# Approximate values from a learned model for known or invented materials (not first-principles results)

With ML-r2SCAN, we obtain for Ta5Si in Cmmm a volume-specific absorption cross-section σ_abs/V of a small sphere in H₂O (700–1350 nm) of 3.88 μm²/μm³. Calculations on the (221) VPS surface in P2₁3, No. 198 with ML-r2SCAN yield a tensile surface stress τ averaged over in-plane directions of 1.51 N/m. With ML-r2SCAN, we obtain for W₃CoMn₃Sr₂O₁₄ in C2/c, No. 15 a largest atomic magnetic moment of 4.0 μ_B. Calculations on Cs₂Zr₆Ga₁₆Sb₁₅Au₁₉ in P-6, No. 174 with ML-r²SCAN+rVV10 yield an E_coh per atom of 3.82 eV/atom. Calculations on Ga₄PtMn in R-3m, No. 166 with ML-r2SCAN yield a bare Drude plasma energy of 5.26 eV. Calculations on BeHgS₂ in Pna2₁, No. 33 with ML-r2SCAN yield an averaged LO-phonon energy ELO of 28.7 meV. Calculations on Zr₆AuMg in C2/m, No. 12 with ML-r2SCAN yield a root-mean-square Fermi velocity of 2.64 ×10⁵ m/s. With ML-r²SCAN+rVV10 with HSE06 band edges, we obtain for the Fm-3m Cu (111)/P2₁/c ZrO₂ (110) interface (remark: this method failed a lab check) a ΦBp of 3.40 eV. Calculations on MoH12Ge3 in P4/mmm with ML-r2SCAN yield a density of 2.90 g/cm^3. With ML-r²SCAN and r²SCAN+rVV10, we obtain for Be12Ga3AgTe5As8 in P-4m2 an ε_ionic of 1.81. Calculations on AlCdSbSe in Pmn2₁, No. 31 (at 300 K) with ML-r2SCAN yield a lattice contribution to the thermal conductivity of 6.2 W m-1 K-1. Calculations on Pt₆Ca₂SiB in R-3m, No. 166 with ML-r2SCAN yield a ħω_p (max) of 3.90 eV.